A fitted model's guesses.

- RbMnO2 (Cmcm): ML-r²SCAN ε(0) 8.4
- AgY(SO4)2 (C2/m, no. 12): ML-r²SCAN ε(0) 8.7
- magnesium silicon diphosphide (MgSiP2) (I-42d, no. 122): ML-r²SCAN ε(0) 10.1
- Na4Ta3NbO12 (R3, no. 146): ML-r2SCANh ε(0) 45.0
- Ir4As4O11S (P-1): ML-r2SCAN+D4 ε(0) 8.3
- Li4Mg2CdNb2S9 (C2/m, no. 12): ML-r2SCANh ε(0) 28.5
- SrNdCuGaO5 (Cm, no. 8): ML-r²SCAN ε(0) 16.4
- CaSO3 (P21/m): ML-r²SCAN ε(0) 10.5
- CdHgBi7Sb7Te23 (Amm2, no. 38): ML-r2SCAN and r2SCAN+rVV10 ε(0) 84
- Li5TaO5 (C2/c): ML-r²SCAN ε(0) 13.0
- Si3AgPW2O15 (C2/m, no. 12): ML-r²SCAN ε(0) 9.3
- Li2Te3H6C10Se3S2 (P-1): ML-r²SCAN ε(0) 10.1
- tetrabromostannane (SnBr4) (C2/m, no. 12): ML-r2SCAN and r2SCAN+rVV10 ε(0) 5.55
- SrAs2O4 (C2, no. 5): ML-r2SCAN and r2SCAN+rVV10 ε(0) 7.4
- La4Cu4O4Se3S (P4mm, no. 99): ML-r2SCANh ε(0) 19.0
- MgZnSnO4 (P1, no. 1): ML-r²SCAN ε(0) 9.6